Estimates for ideal, clean interfaces

Formula & Theory & Remark & Separation work [J m⁻²] \\
\hline
film of Au(100) on Ni$_{2}$Si(101) & ML-estimated r²SCAN+rVV10 & - & 2.87 \\
film of TbAs(100) on ZrCl$_{2}$(0001) & ML-estimated r²SCAN+rVV10 & this method failed a lab check: work of separation & 0.34 \\